At the ML-HSE06 level, amorphous Al<sub>2</sub>O<sub>3</sub>-Ta<sub>2</sub>O<sub>5</sub>-MgO (molar ratio 26.5:25:48.5) (remark: a learned potential made the glass) shows a predicted E<sub>g</sub> (with band tails) of 5.1 eV.
At the ML-r2SCAN+rVV10 with HSE06 band edges level, a hexagonal TiB<sub>2</sub>(10-12) contact to cubic SrTiO<sub>3</sub>(100) (remark: this method failed a lab check) shows an E<sub>c</sub> − E<sub>F</sub> at the interface of 0.3 eV.
At the ML-r²SCAN level, the VSb<sub>2</sub>–Ge(111) interface shows an interfacial energy γ of 0.8 J/m^2.
According to ML-r²SCAN, LaPtCuSn2 (space group P-1) has a formation enthalpy of -0.7 eV/atom.
According to an ML model of a dielectric-dependent hybrid + SOC, the β-Al<sub>0.25</sub>In<sub>0.25</sub>Ga<sub>1.5</sub>O<sub>3</sub>/β-Al<sub>0.5</sub>In<sub>0.5</sub>GaO<sub>3</sub> interface on a (010) β-Al<sub>0.25</sub>In<sub>0.5</sub>Ga<sub>1.25</sub>O<sub>3</sub> substrate (remark: this method failed a lab check) has an electron barrier from β-Al<sub>0.25</sub>In<sub>0.25</sub>Ga<sub>1.5</sub>O<sub>3</sub> into β-Al<sub>0.5</sub>In<sub>0.5</sub>GaO<sub>3</sub> of 0.0 eV.
At the ML-r2SCAN+rVV10 level, C34H30N4O2 (space group P-1) shows a hole effective mass m<sub>h</sub>* of 8 mₑ.
According to ML-r²SCAN, the (112) surface of NbMoSi (space group Pnma) has a work function of 4.4 eV.
According to ML-r²SCAN, the CaB<sub>2</sub>TeO<sub>6</sub> (20-1) surface (space group Cm, no. 8) has a surface energy of 0.6 J/m^2.